Read every value below as a machine-learned estimate of what the stated method would give, not as a calculation or measurement. Some random noise has been added.

Note that the ML-r2SCAN+rVV10 impurity-modified work of separation for the Rh(111)/LiF(110) interface with Cl impurities at 3.8e14 cm⁻² (remark: this method failed a lab check: a work of adhesion's change between two substrates) is about 0.4 J/m2.
With ML-r2SCAN+rVV10, the relaxed work of separation (cost per unit area of detaching the film, with the impurity on the more favourable face) for Cu(111) deposited over an amount of H equivalent to 2/3 ML on IrO2(101) (remark: this method has passed no lab check, and failed one on pairs that react) is about 1.6 J/m2.
Result for the Ga(010)/rutile-structured TiO2(110) boundary decorated with an amount of H equivalent to 1.22 ML (remark: this method failed a lab check: a work of adhesion's change between two substrates), ML-r2SCAN+rVV10 level, relaxed separation work (lower of the values for leaving the impurity on the film or on the substrate): 0.50 J/m2.
In ML-r2SCAN+rVV10, the relaxed separation work (lower of the values for leaving the impurity on the film or on the substrate) associated with an interface holding 1.3e15 atoms/cm² of B between Ce(111) and PtCoO2(11-20) (remark: this method has passed no lab check, and failed one on pairs that react) is about 3.8 J/m2.
ML-r2SCAN+rVV10 predicts the relaxed work of separation (cost per unit area of detaching the film, with the impurity on the more favourable face) for Au(111) in contact with VSi2(0001) across an interface containing 1.3e15 Si atoms per square centimetre (remark: this method has passed no lab check, and failed one on pairs that react) to be about 1.85 J/m2.
This section concerns an overlayer of Os(0001) on WO3(001) with C at a dose of 8.3e14 cm^-2 at the buried interface (remark: not checked against measurements), whose relaxed adhesion energy (work per area to split the interface, minimized over which surface keeps the impurity) in ML-r²SCAN is 0.5 J/m2.
Based on ML-r²SCAN, the relaxed adhesion energy (work per area to split the interface, minimized over which surface keeps the impurity) for the interface between Ca(111) and C-terminated WC(0001) containing 5.3 S atoms per square nanometre (remark: not checked against measurements) is estimated at 2.5 J/m2.
With exchange and correlation described by ML-r2SCAN+rVV10, the film-substrate work of separation (including relaxation, with the impurity remaining on the surface where it is more stable) for a layer of Sn(100) on a substrate of PdCoO2(01-12) with a sheet density of 1.4e15 O atoms per cm² sandwiched between them (remark: this method has passed no lab check, and failed one on pairs that react) is 1.20 J/m2.
The ML-r²SCAN data give the interfacial work of separation (both surfaces relaxed, impurity retained by the one that binds it more strongly) for the Sb(0001)/NiSi(111) interface with 7.0e14 S atoms per square centimetre (remark: not checked against measurements) as 0.1 J/m2.
